PtH₁₄C₁₀O₄ [No. 2]
functional: ML-r²SCAN+rVV10
estimated band gap: 2.51 eV

amorphous Ni90Si10 oxide
functional: ML-r²SCAN+rVV10
remark: a learned potential made the glass
Young's modulus: 101 GPa